{"compound": "Fr₂PbBr₂Cl₄", "space_group": "P3₁, no. 144", "method": "ML-r2SCAN+rVV10", "effective mass (holes) [mₑ]": 2.8}
{"compound": "K₅Cr₂Cu₃O₅", "space_group": "C2/m, no. 12", "method": "ML-r2SCAN+rVV10", "effective mass (holes) [mₑ]": 8}